Properties predicted by machine learning (not first-principles results):

The (121) surface plane of Ni2SnS4 (Pnma) (from the bulk band edges) was studied in ML-r²SCAN, where its electron affinity (EA) equals 5.06 eV. CrReO4 (C2/m) was studied in ML-r²SCAN+U, where its energy of the lowest non-ferromagnetic order relative to the ferromagnetic state equals -49 meV per magnetic atom. The (11-20) surface plane of HgAl4P4Se (R3m) (from the bulk band edges) was studied in ML-r²SCAN, where its electron affinity (EA) equals 3.97 eV. Within ML-r²SCAN, LaAlB3Sb3O15 (Pnnm) is found to have a total infrared absorption intensity of 19970 km/mol. CaAuIn (P-62m) was studied in ML-r²SCAN, where its vib. free energy (50 K) equals 18.5 meV atom⁻¹. Zr2MoC2 (Pmmm) was studied in ML-r²SCAN, where its density equals 7.17 g/cc. CaSe2O7 (P-1) was studied in ML-HSE, where its estimated min. direct gap equals 5.67 eV. Rb7Te4F15 (P21/c) was studied in ML-r²SCAN+U, where its electron effective mass mn* (density of states) equals 5.8 mₑ.